| Compound | Symmetry | Case | Functional | Median mean free path (MFP) of heat-conducting phonons [nm] |
|---|---|---|---|---|
| monoclinic AcSc₃FeBi₃B₈O₂₄ | Pm | T = 300 K | ML-r²SCAN+U | 14.9 |
| CdCo2SbO6 | R3 | at 300 K | ML-r²SCAN+U | 75 |
| monoclinic MgCd₂S₃ (magnesium cadmium sulfide) | Cc | T = 300 K | ML-r²SCAN+rVV10 | 159 |
| cubic Li-Al-Sn compound LiAlSn | F-43m | T = 300 K | ML-r2SCAN | 102 |
| Cu2HfF8 | C2/m | at 300 K | ML-r2SCAN | 5.7 |
| orthorhombic InMoO₃ (indium molybdenum oxide) | Pnma | T = 300 K | ML-r²SCAN+U | 2.70 |
| cubic B₄P₆N₁₂Te | I-43m | T = 300 K | ML-r2SCAN | 194 |
| SrEr6Hf3Ga4S22 | R3 | at 300 K | ML-r2SCAN | 40 |